Estimates for ideal, clean interfaces

1. tetragonal Ba2CaWO6(001) deposited on rhombohedral CuFeO2(01-12): ML-estimated r2SCAN+rVV10 interfacial work of separation 1.6 J m-2